Estimates for ideal, clean interfaces

crystal; method; remark; work of separation [J/m²]
Fm-3m BaF2(111) on C2/c GdNbO4(010); ML-predicted r2SCAN+rVV10; -; 0.8
Th(100) on top of ZrSi2(001); ML-predicted r2SCAN+rVV10; -; 2.6
As(0001) on top of NiTiO3(0001); ML-predicted r2SCAN+rVV10; this method failed a lab check: work of separation; 0.7
YIr2(111) on top of TbMg(110); ML-predicted r2SCAN+rVV10; -; 2.9
Ti2AlN(0001) on top of AlAs(111)A; ML-predicted r2SCAN+rVV10; this method failed a lab check: work of separation; 2.9
C2/m Pt3Si(10-1) on P4mm BaTiO3(110); ML-predicted r2SCAN+rVV10; this method failed a lab check: work of separation; 1.5
Fm-3m Co2MnSi(110) on P4/mbm YB4(100); ML-predicted r2SCAN+rVV10; -; 2.5
FePd(001) on top of GaAs(100); ML-predicted r2SCAN+rVV10; this method failed a lab check: work of separation; 3
TbTe(100) on top of BAs(100); ML-predicted r2SCAN+rVV10; this method failed a lab check: work of separation; 1.3
Na(110) on top of MgTi2O5(023); ML-predicted r2SCAN+rVV10; this method failed a lab check: work of separation; 1
Al(100) on top of NbGa3(101); ML-predicted r2SCAN+rVV10; -; 2.5
TaTe4(110) on top of Ca3SiO(100); ML-predicted r2SCAN+rVV10; this method failed a lab check: work of separation; 1.5